Values estimated by a neural network for materials that may not exist

At the ML-r2SCAN level, GaZnHf (0 1 1) [Imma] shows a meta-GGA (r2SCAN) adsorption energy for *H of -0.63 eV.
According to ML-r2SCAN, Re dissolved in Mo at 500 K has an intergranular segregation free energy of -0.33 eV.
At the ML-r2SCAN level, Ge5RuO12 (1 3 1) [Cmmm] (from the bulk band edges) shows an ionization potential of 6.86 eV.
According to ML-HSE06 + SOC, the Hg0.3125Mg0.6875Se0.75Te0.25/Cd0.625Mg0.375Se heterojunction, (001) orientation, at the in-plane lattice constant of GaSb (remark: this method failed a lab check) has a valence band offset of Hg0.3125Mg0.6875Se0.75Te0.25 with respect to Cd0.625Mg0.375Se of 0.35 eV.
According to ML-r2SCAN+U, Rb3Mo12O40As [I23] has a modulus of rigidity (G) of 21.3 GPa.
At the ML-r2SCAN+rVV10 level, amorphous zinc gallium tin indium oxide (Ga/(Zn+Ga+Sn+In) = 0.13, Sn/(Zn+Ga+Sn+In) = 0.11, In/(Zn+Ga+Sn+In) = 0.11) (remark: a learned potential made the glass) shows an E of 103 GPa.
At the ML-PBEsol + SOC level, HgHf3C2 [P63/mmc] shows a ρ(300 K) of 20.0 uOhm cm.
At the ML-r2SCAN+rVV10 level, amorphous As15S59Se26 (remark: a learned potential made the glass) shows a formation energy per atom (E_form) of 0.06 eV per atom.